Properties predicted by machine learning for real and hypothetical materials (not simulated directly).

When Zn0.3125Cd0.6875Se/Al0.25Ga0.75As0.5Sb0.5 on GaSb(001) is calculated with ML-HSE06+SOC (remark: this method failed a lab check), the band offset VBM(Zn0.3125Cd0.6875Se) − VBM(Al0.25Ga0.75As0.5Sb0.5) is -1.12 eV. We ran ML-HSE06+SOC on MgSe/In0.625Al0.375As0.3125P0.6875 on GaSb(001) (remark: this method failed a lab check) and found that its band offset VBM(MgSe) − VBM(In0.625Al0.375As0.3125P0.6875) is -1.45 eV. We ran ML-HSE06+SOC on Si0.78125Ge0.21875/In0.125Ga0.875As0.6875P0.3125 on GaAs(001) (remark: this method failed a lab check) and found that its band offset VBM(Si0.78125Ge0.21875) − VBM(In0.125Ga0.875As0.6875P0.3125) is 0.12 eV. When the interface of InP0.4375As0.5625 with Zn0.375Cd0.1875Mg0.4375Se on a (110) In0.25Ga0.75As substrate is calculated with ML-HSE06+SOC (remark: this method failed a lab check), the band offset VBM(InAs0.5625P0.4375) − VBM(Zn0.375Cd0.1875Mg0.4375Se) is 1.28 eV. We ran ML-HSE06+SOC on the interface of Ga0.75In0.25As with Al0.875In0.125As on a (110) Al0.9375Ga0.0625Sb substrate (remark: this method failed a lab check) and found that its band offset VBM(In0.25Ga0.75As) − VBM(In0.125Al0.875As) is 0.38 eV. When AlAs0.75Sb0.25/AlP0.3125Sb0.6875 on GaAs0.375Sb0.625(110) is calculated with ML-HSE06+SOC (remark: this method failed a lab check), the band offset VBM(AlAs0.75Sb0.25) − VBM(AlP0.3125Sb0.6875) is -0.22 eV. We ran ML-HSE06+SOC on the interface of Ge0.9375Si0.0625 with Ge0.03125Si0.96875 on a (001) Si0.25Ge0.75 substrate (remark: this method failed a lab check) and found that its band offset VBM(Si0.0625Ge0.9375) − VBM(Si0.96875Ge0.03125) is 0.57 eV. We ran ML-HSE06+SOC on the interface of In0.8125Al0.1875As0.8125Sb0.1875 with Mg0.6875Zn0.3125Te on a (110) InP substrate (remark: this method failed a lab check) and found that its band offset VBM(In0.8125Al0.1875As0.8125Sb0.1875) − VBM(Zn0.3125Mg0.6875Te) is 0.61 eV. We ran ML-HSE06+SOC on the interface of MgS with Al0.8125In0.1875As on a (001) GaAs substrate (remark: this method failed a lab check) and found that its band offset VBM(MgS) − VBM(In0.1875Al0.8125As) is -2.29 eV. When the interface of Mg0.75Hg0.25S with Ga0.8125Al0.1875As on a (001) GaAs substrate is calculated with ML-HSE06+SOC (remark: this method failed a lab check), the band offset VBM(Hg0.25Mg0.75S) − VBM(Al0.1875Ga0.8125As) is -1.69 eV. When Zn0.1875Cd0.8125S/Hg0.25Mg0.75S on Al0.25Ga0.75As(001) is calculated with ML-HSE06+SOC (remark: this method failed a lab check), the band offset VBM(Zn0.1875Cd0.8125S) − VBM(Hg0.25Mg0.75S) is 0.34 eV. When In0.25Ga0.75As0.625Sb0.375/In0.6875Al0.3125As on In0.875Al0.125As(001) is calculated with ML-HSE06+SOC (remark: this method failed a lab check), the band offset VBM(In0.25Ga0.75As0.625Sb0.375) − VBM(In0.6875Al0.3125As) is 0.49 eV. We ran ML-HSE06+SOC on the interface of AlAs with Ga0.625Al0.375As on a (110) Ge substrate (remark: this method failed a lab check) and found that its band offset VBM(AlAs) − VBM(Al0.375Ga0.625As) is -0.37 eV. When the interface of In0.5Al0.0625Ga0.4375As with Zn0.75Mg0.25S0.5Se0.3125Te0.1875 on a (110) Si0.9375Ge0.0625 substrate is calculated with ML-HSE06+SOC (remark: this method failed a lab check), the band offset VBM(In0.5Al0.0625Ga0.4375As) − VBM(Zn0.75Mg0.25S0.5Se0.3125Te0.1875) is 1.17 eV. We ran ML-HSE06+SOC on the interface of Ga0.0625In0.9375As with In0.5625Ga0.4375As0.875Sb0.125 on a (001) In0.125Al0.875Sb substrate (remark: this method failed a lab check) and found that its band offset VBM(In0.9375Ga0.0625As) − VBM(In0.5625Ga0.4375As0.875Sb0.125) is -0.20 eV. We ran ML-HSE06+SOC on Al0.375Ga0.625As/ZnSe on In0.375Ga0.625As(001) (remark: this method failed a lab check) and found that its band offset VBM(Al0.375Ga0.625As) − VBM(ZnSe) is 0.71 eV.